Machine-learning estimates, not calculations

crystal & space group & system & method & remark & result \\
\hline
SiC & P6$_3$mc & diffusion of interstitial In, 4H, q = -1 & ML-estimated DFT-HSE06 & - & migration barrier 2.17 eV \\
monoclinic ZrO2 & P21/c & Ba on Zr's site next to Cu on Zr's site & surrogate DFT-HSE06 & - & binding energy (Ba$_{Zr}$ (q = -1) + Cu$_{Zr}$ (q = -1) → (Ba$_{Zr}$–Cu$_{Zr}$) (q = -2), energy released on pairing) 1.6 eV \\
β-Ga2O3 & C2/m & interstitial F next to interstitial Mn & estimated DFT-HSE06 & shallow levels aren't counted & (+/0) thermodynamic transition level above the valence band edge 3.02 eV \\
wurtzite GaN & P6$_3$mc & pair made of a C dopant on a N site and a La dopant on a Ga site & ML-predicted DFT-HSE06 & - & binding energy (C$_{N}$ (q = +1) + La$_{Ga}$ (q = +1) + h⁺ → (C$_{N}$–La$_{Ga}$) (q = +3), energy released on pairing) 1.32 eV \\
ordered Hf$_{0.5}$Zr$_{0.5}$O$_2$ & Pc & pair made of a Be dopant on a Hf site and an In dopant on a Hf site, an ordered alloy & surrogate DFT-HSE06 & - & binding energy (Fermi energy at the conduction band edge, energy released on pairing) -0.05 eV \\
monoclinic HfO$_2$ & - & pair made of an Al dopant on a Hf site and Na in an interstitial position & estimated DFT-HSE06 & shallow levels aren't counted & (+/0) thermodynamic transition level above the valence band edge 0.62 eV \\
beta-Si$_3$N$_4$ & - & pair made of an Al dopant on a Si site and Mn in an interstitial position & ML-estimated DFT-HSE06 & shallow levels aren't counted & (-/2-) thermodynamic transition level above the valence band edge 5.51 eV \\
hexagonal BN & - & pair made of a Ga dopant on a N site and a Mo dopant on a B site & ML-DFT-HSE06 & shallow levels aren't counted & (2+/+) thermodynamic transition level above the valence band edge 1.14 eV \\
w-AlN & - & pair made of a Mg dopant on an Al site and a Sb dopant on an Al site & ML-DFT-HSE06 & - & binding energy (Fermi energy at the valence band edge, energy released on pairing) 0.4 eV \\